| crystal | symmetry | functional | remark | predicted VBM–CBM gap [eV] |
|---|---|---|---|---|
| tetragonal IrSnCuS<sub>4</sub> | P4<sub>1</sub>22, #91 | ML-HSEsol | - | 1.73 |
| orthorhombic Al<sub>2</sub>La<sub>2</sub>Ge<sub>2</sub>Te | Cmc2<sub>1</sub>, #36 | ML-HSE06 | - | 0.00 |
| LaNdO4 | R-3 | ML-DD-r2SCANH with spin-orbit coupling | 4f levels left out | 6.32 |
| orthorhombic Rh<sub>2</sub>BaGe<sub>4</sub>S<sub>6</sub> | Pbca, #61 | ML-GW (G₀W₀@HSE06) | - | 2.33 |
| orthorhombic Cu<sub>8</sub>GeS<sub>6</sub> | Pna2<sub>1</sub>, #33 | ML-QSGW | - | 2.12 |
| monoclinic Sn<sub>2</sub>GaRb | C2/c, #15 | ML-HSE06 | - | 0.51 |
| (N2H5)(BF4) | C2/c | ML-HSE06 | - | 8.80 |
| orthorhombic BiOF | Pbcm, #57 | ML-HSE06 | - | 4.43 |
| rhombohedral IrInNa<sub>2</sub>S<sub>4</sub> | R-3m, #166 | ML-DD-r2SCANH with spin-orbit coupling | - | 2.40 |
| orthorhombic TlIn<sub>3</sub>O<sub>2</sub>Se<sub>3</sub> | Pnma, #62 | ML-HSE06 | - | 1.64 |
| Bi5Sb3S3 | Pmm2 | ML-HSE06 | - | 0.00 |
| orthorhombic LaSiO<sub>3</sub>F | Pbam, #55 | ML-HSE06 | - | 6.78 |